Estimates for ideal, clean interfaces

ML-predicted r²SCAN+rVV10 run on TaIr3(111)/Cd(0001) junction finished: work of separation = 2.7 J m-2
ML-predicted r²SCAN+rVV10 run on SrMg2N2(0001)/BaI2(001) junction finished: work of separation = 0.4 J m-2
ML-predicted r²SCAN+rVV10 run on Pt6Si5(001)/ZrRh3(110) junction finished: work of separation = 4.6 J m-2
ML-predicted r²SCAN+rVV10 run on trigonal Si3N4(10-10)/Sr2Ta2O7(010) junction finished: work of separation = 1.9 J m-2
ML-predicted r²SCAN+rVV10 run on HgIn(11-20)/SrSi6N8(110) junction (remark: this method failed a lab check: work of separation) finished: work of separation = 1.8 J m-2
ML-predicted r²SCAN+rVV10 run on Sr2SnS4(010)/Sr4As2O(001) junction finished: work of separation = 0.8 J m-2
ML-predicted r²SCAN+rVV10 run on Lu(0001)/YGe3(001) junction finished: work of separation = 2.7 J m-2
ML-predicted r²SCAN+rVV10 run on P-31m Ta2N(0001) on Pnma ThSe2(001) (remark: this method failed a lab check: work of separation) finished: work of separation = 2.6 J m-2
ML-predicted r²SCAN+rVV10 run on Nb2Se(001)/In(101) junction finished: work of separation = 1.1 J m-2
ML-predicted r²SCAN+rVV10 run on Ti6O(10-10)/PdSb2(111) junction finished: work of separation = 3.9 J m-2
ML-predicted r²SCAN+rVV10 run on Ti3AlN(100)/FePt(001) junction finished: work of separation = 4.1 J m-2
ML-predicted r²SCAN+rVV10 run on P63/mmc Tc(0001) on C2/c SrAl4O7(100) (remark: this method failed a lab check: work of separation) finished: work of separation = 1.1 J m-2